# Learned estimates of DFT results for possibly hypothetical materials (not calculations)

ML-r²SCAN run on Cs4LiInReF13 (10-2) in P2_1/c, from the bulk band edges finished: ionization energy = 4.44 eV
ML-r2SCAN+rVV10 run on Zr2AsTe2 in R-3m finished: plasma frequency = 3.54 eV
ML-HSE06 run on Ce(AsSe4)Br in C2/m finished: estimated band gap = 1.19 eV
ML-r2SCAN+rVV10 run on AlSiSe3 in P-31m (remark: without LO-TO splitting) finished: highest zone-center phonon frequency = 542 cm-1
ML-r²SCAN run on Li2NpSe3 in Cmmm finished: static dielectric constant = 21.3
ML-HSE06+D3 run on P2Te2Se in R-3m finished: electronic permittivity = 31.0
ML-r²SCAN run on ZrSi on top of AlGaAs2(001) finished: interface energy = 0.65 J/m²
ML-r2SCAN, quasi-harmonic to first order run on Pb2La2O7 in Fd-3m finished: mean linear thermal expansion at 300 K by r2SCAN = 8.7 10⁻⁶/K
ML-r2SCAN+rVV10 run on NiSi2(111)/single-layer ZrS3 finished: unrelaxed work of separation = 0.37 J/m²
ML-HSE06 + spin-orbit coupling run on InSb0.6875As0.3125–Mg0.8125Zn0.1875Te heterointerface (substrate: Al0.125Ga0.875Sb(001)) (remark: this method failed a lab check) finished: electron barrier from the first layer into the second = 1.36 eV
ML-DD-RSH-CAM with spin-orbit coupling run on PdPtS2 in Pmna finished: estimated band gap = 1.27 eV
ML-r2SCAN and HSE06 run on Be2AlO2N in Cmc21 finished: electronic permittivity = 3.30
ML-HSE06 run on Ni20AlB14 in C222 finished: estimated band gap = 0.00 eV
ML-r2SCAN+rVV10 run on a-Si0.134B0.866:H (33 at.% H, ρ = 1.944 g/cm³) (remark: a learned potential made the glass) finished: formation energy = 0.12 eV/atom
ML-r²SCAN run on Pt3Al3Sn4 (111) in Im-3m finished: work function = 4.28 eV
ML-DD-RSH-CAM run on CsSr4YAs4 in Pmc2_1, Li atom occupying a Sr lattice site (Li_Sr) (remark: further charges may be stable) finished: transition level above valence band (0/-1) = 0.37 eV
ML-RPBE run on BaCuPt (100) in P2_13 finished: adsorption energy of N2 by RPBE = 0.72 eV
ML-r2SCAN+rVV10 run on CsCdCrCl6 (2-1-12) in P312 finished: surface energy = 0.26 J/m2
ML-r2SCAN+rVV10 run on corundum-type In2O3(01−12)/Ir(001) interface (remark: this method failed a lab check) finished: work of separation = 2.36 J/m²
ML-r2SCAN+U run on Ca8Fe5Al3Se20 in P1 finished: shear modulus = 14.4 GPa
ML-r2SCAN+rVV10 run on amorphous Nb64Ti21Ni15 oxide (remark: a learned potential made the glass) finished: density = 4.39 g/cm³
ML-r2SCAN with HSE06's shift run on amorphous Ti51Al37Mo12 oxide (remark: a learned potential made the glass; this method failed a lab check) finished: estimated Tauc gap = 3.99 eV
ML-HSE06 run on ZnF2 (zinc fluoride) in P4_2/mnm, Sr atom occupying a Zn lattice site (Sr_Zn) (remark: further charges may be stable) finished: transition level above valence band (+1/0) = 0.70 eV
ML-r2SCAN on a learned potential's paths run on Mg2CrNbS6 in P-1, S migration by the vacancy mechanism, charge: -2, path: the easiest finished: migration barrier = 1.02 eV